## iron thiogallate (P3m1)
ML-r2SCAN results
static k value: 10.1

## RbNa2Cu3As2 (P4/nmm)
ML-r2SCAN results
static k value: 13.1

## Mn₄CaSr₃B₂Sb₆O₂₀ (P4/m)
ML-r2SCAN+U and HSE06 results
static k value: 16.6

## Pt₈Mg₃BaO₂₀ (P2₁)
ML-r2SCANh results
static k value: 10.5

## C₁₁H₉F₂N₃O (P1̄)
ML-r2SCAN and r2SCAN+rVV10 results
static k value: 3.91

## Sr₃Ba₃Te₂Se₄ (Cc)
ML-r2SCAN and r2SCAN+rVV10 results
static k value: 11.5

## La₃BaAs₃S (Pc)
ML-r2SCAN results
static k value: 27.8

## BiMg₂O₆Ta (Cmcm)
ML-r2SCAN results
static k value: 13.0

## Ag₃In₄Zn₄LiTe₁₂ (P2₁)
ML-r2SCAN results
static k value: 11.3

## FeScLu₂O₆ (P2₁/c)
ML-HSE06 results
static k value: 24.4

## NbLa₂O₄ (I4/m)
ML-r2SCAN and HSE06 results
static k value: 19.1

## Lu7Ti5Cl18 (P1)
ML-r2SCAN+U, with HSE06's ε∞ results
static k value: 8.6

## Hf₃CN₂F₁₀ (C2/m)
ML-r2SCAN0 results
static k value: 6.39

## LuSrRbO₃ (R3̄c)
ML-r2SCAN results
static k value: 14.3

## TiFeBi₂O₆ (P2₁/c)
ML-r2SCAN+U+rVV10, with HSE06's ε∞ results
static k value: 83

## Ra₂FeO₃Br (P3m1)
ML-r2SCAN results
static k value: 13.5